formula, symmetry, system, method, remark, defect formation energy at mid-gap [eV]
Ca₂GaSbO₆, P-1, "Si_Ga, under the most favorable growth conditions for the defect", ML-r²SCAN with HSE06 band edges, further charges may be stable, 0.68